Compound; Symmetry; System; Method; Remark; Result
amorphous SiO2/HfO2 with an oxide layer of 75% Al and 25% Rb; -; -; ML-r2SCAN meta-GGA; "a learned potential made the glass; this method failed a lab check; the HfO2 is largely crystalline"; ΔVth -0.57 V
cubic Mn2Ir6B; Fm-3m; -; ML-r2SCAN meta-GGA; -; incompressibility 272 GPa
trigonal Tl3MgHg2F9; P-3m1; -; ML-HSE06 hybrid DFT; -; predicted VBM–CBM gap 4.2 eV
cubic potassium antimonide (K3Sb); Fm-3m; tellurium incorporated on the antimony sublattice; ML-HSE06 hybrid DFT; further charges may be stable; ε(1+/0) − Ev 1.5 eV
Nb3Au on diamond(111); -; -; ML-r2SCAN with HSE06 band edges; this method failed a lab check; electron injection barrier 4.0 eV
triclinic BiCu3O4; P-1; -; ML-r2SCANh; -; static dielectric constant 17
Ir(001) deposited on ZnF2(100) (rutile structure); -; -; ML-r2SCAN+rVV10 with HSE06 band edges; -; electron injection barrier 2.4 eV
tetragonal SrPtIn2Au; I4mm; -; ML-r2SCAN meta-GGA; -; incompressibility 77 GPa
rhombohedral Cs2Zn(SO3)2; R-3m; -; ML-HSE06 hybrid DFT; -; optical permittivity ε_opt 2.8
cubic TiN(100) deposited on trigonal CaIr2P2(10-10); -; -; ML-r2SCAN+rVV10 with HSE06 band edges; this method failed a lab check; electron injection barrier 0.5 eV
Sc(0001) deposited on NbSi2(11−21) (C40 structure); -; -; ML-r2SCAN+rVV10; this method failed a lab check; interfacial work of separation 3.6 J/m^2
tetragonal Mg8N5H; I-4; -; ML-r2SCAN+rVV10; -; effective hole mass 3 m_e